ML-r2SCAN meta-GGA gives La$_3$HgS$_5$ in #12 an estimated band gap of 1.25 eV.
ML-r2SCAN meta-GGA gives silver zinc phosphate (AgZnPO$_4$) in #14 a mean electron mass of 0.49 m_e.
ML-r²SCAN with HSE06 band edges gives the Hf$_5$Ga$_3$/Si(001) interface, with Ga segregation (remark: this method failed a lab check) an electron barrier of 0.30 eV.
ML-r2SCAN meta-GGA predicts that a (11-3)-oriented surface of Ba$_2$O$_3$H$_2$ in #8 has a surface energy of 0.41 J/m2.
ML-r2SCAN meta-GGA predicts that MgAuAg3 in I4mm has a phonon-limited resistivity at 300 K of 4.19 μΩ cm.
ML-r²SCAN with HSE06 band edges predicts that the CoZn$_{13}$/H-terminated diamond(110) interface (remark: this method failed a lab check) has an electron barrier of 4.91 eV.
ML-r2SCAN meta-GGA predicts that the (0001) surface of Ag3Cr3O9(AsO4) in R-3m has an ionization energy of 6.74 eV.
ML-r2SCAN meta-GGA gives palladium(II) hexafluoropalladate(IV) (PdF$_3$) in #1 (remark: without LO-TO splitting) a top optical phonon of 568 cm-1.
ML-HSE06 hybrid DFT gives Sr3TeO6 in I41cd an estimated band gap of 4.77 eV.
ML-r2SCAN meta-GGA gives a dilute V solute in Au in Fm-3m a heat of solution from its element of -0.27 eV.
ML-r2SCAN meta-GGA gives a neutral Sb vacancy in LiAg2SbS4 in P3221 (Sb-rich) a defect formation energy of 2.96 eV.
ML-r²SCAN+U gives KLiAtPd$_4$PtO$_{11}$ in #149 a shear modulus of 25.5 GPa.
ML-r²SCAN+rVV10 with HSE06 band edges gives antimony on the indium site in In$_2$Al$_7$Sb$_5$As$_4$ in #60 (optimal growth conditions for forming the defect) (remark: further charges may be stable) a formation energy with Fermi level in mid gap of 1.38 eV.
ML-HSE06 with spin–orbit coupling gives the junction between GaSb$_{0.4375}$As$_{0.5625}$ and Al$_{0.1875}$In$_{0.8125}$As grown on GaAs(001) (remark: this method failed a lab check) a hole barrier from the first layer into the second of 0.40 eV.
ML-DFT (PBEsol) gives the (101) surface of SrZnGe2 in I4/mmm a work function of 2.93 eV.
ML-r2SCAN meta-GGA predicts that a (111)-oriented surface of GaHo in #63 has a surface energy of 1.21 J/m2.
ML-r2SCAN meta-GGA predicts that ScLaO$_4$ in #65 has an electronic permittivity of 4.44.
ML-r²SCAN+rVV10 with HSE06 band edges predicts that a Cs$_2$PtC$_2$(10-10)/Mg$_2$Sn(110) heterostructure has a valence offset (film less substrate) of 0.20 eV.
ML-HSE06 with spin–orbit coupling predicts that In0.6875Ga0.3125As/In0.25Al0.75As on Si(001) (remark: this method failed a lab check) has a hole barrier from the first layer into the second of 0.54 eV.
ML-r2SCAN meta-GGA predicts that non-crystalline 51.5Al$_2$O$_3$–42.4GeO$_2$–6.1SiO$_2$ (mol%) (remark: a learned potential made the glass) has a static dielectric constant of 8.6.
ML-r2SCAN meta-GGA predicts that AlNiCa$_2$O$_5$ in #46 has a bulk modulus of 146 GPa.
ML-HSE06 with spin–orbit coupling predicts that the junction between Al$_{0.8125}$Ga$_{0.1875}$As$_{0.4375}$P$_{0.5625}$ and Ge$_{0.34375}$Si$_{0.65625}$ grown on GaAs(001) (remark: this method failed a lab check) has a hole barrier from the first layer into the second of -0.75 eV.
ML-r2SCAN meta-GGA predicts that Mg$_2$ZnO$_3$ in #12 (at 300 kelvin) has an isotopically pure lattice thermal conductivity of 12.9 W/(m K).
ML-r2SCAN meta-GGA gives the Hf$_5$Si$_3$/4H-SiC(0001) interface an interface energy of 1.81 J/m².